Read every value below as a machine-learned estimate of what the stated method would give, not as a calculation or measurement. Some random noise has been added.

Q: What is the surrogate r2SCAN solute segregation energy (energy with the dopant at its preferred interface site less that with it in the semiconductor) for the TaPd3/Ge(001) interface with an interstitial Fe atom (remark: an idealized interface)? A: -1.76 eV.
For rock-salt MgO containing Fe at an interstitial site and interstitial S as nearest neighbours, the neutral-pair binding energy (positive when the pair is more stable than its separate neutral parts) expected from surrogate HSE06 is about 5.3 eV.
[surrogate HSE06] The binding energy for a complex of Fe at an interstitial site and the Ca-on-Ge substitution at nearest-neighbour separation in germanium (remark: all defects neutral) is about 1.9 eV.
For SiGe, ordered as zinc blende (the real alloy is random) with a single O interstitial sitting right next to the Ag-on-Ge substitution (remark: all defects neutral), the pairwise binding energy at the surrogate HSE06 level of theory is about 0.8 eV.
This section concerns SiGe, ordered as zinc blende (the real alloy is random) with a single Pt interstitial sitting right next to a single H interstitial, whose pair binding energy (neutral charge states, negative if unbound) in surrogate HSE06 is 1.8 eV.
The surrogate HSE06 number for the binding energy (separated minus paired, all defects neutral) of a defect pair in SiGe, ordered as zinc blende (the real alloy is random) with Pd at a site normally held by Ge next to an extra Cu atom between lattice sites is 1.72 eV.
For reference, the surrogate HSE06 incremental interstitial binding energy for an interstitial Ni atom bound to a vacancy with one Mg on neighbouring lattice sites in silicon (remark: all defects neutral) is about 2.84 eV.
Surrogate r2SCAN puts the segregation energy (final minus initial energy as the dopant leaves the semiconductor interior for the best interface site) for the PtGe (MnP type)/Si(001) heterointerface hosting the Zn_i defect (remark: an idealized interface) at -2.40 eV.
Evaluating the interstitial binding energy (relative to the existing neutral cluster and a distant neutral interstitial, positive if bound) for Co at an interstitial site bound to a complex of one vacancy and four Ga on adjoining lattice sites in Si with surrogate HSE06 gives 2.1 eV.
For N on a host lattice site located at the SiGe(001)/Hf2Si boundary (remark: an idealized interface), we find the surrogate r2SCAN segregation energy (energy change on moving the dopant from inside the semiconductor to its most stable interface site) to be about -3.9 eV.
At the surrogate HSE06 level, the association energy (energy released on pairing, with all species neutral) for interstitial B directly beside a single La atom replacing Y in Y2O3 is about 1.21 eV.
Entry for the Y-on-Mo substitution paired with the In_Mo substitutional defect at nearest-neighbour distance in monolayer MoS2 (remark: all defects neutral): surrogate HSE06 defect-pair binding energy = 1.0 eV.
We consider the Au(001)/MoO2(010) (tugarinovite structure) stack with 0.60 ML of H between the layers (remark: this method has passed no lab check, and failed one on pairs that react), for which the surrogate r2SCAN+rVV10 impurity-modified work of separation is 0.62 J/m2.
What does surrogate HSE06 give for the binding energy (cost of moving the two defects far apart, all species neutral) of anatase TiO2 containing an extra Ru atom between lattice sites and the F-on-O substitution as nearest neighbours? 0.0 eV.
The entry for the Zn-on-Ge substitution next to an extra W atom between lattice sites in germanium records the surrogate HSE06 binding energy (separated minus paired, all defects neutral) as 1.5 eV.
